These calculated values have been blurred a little, so none is exact

monoclinic hafnium oxide (space group P2_1/c, monoclinic), niobium substituting for hafnium neighboring an oxygen vacancy defect (Nb_{Hf}–v_{O}) by approximate HSE06 => binding energy E_b ((Nb_{Hf}-v_{O})′ formed from Nb_{Hf}′ + v_{O}×, energy released on pairing) 0.57 eV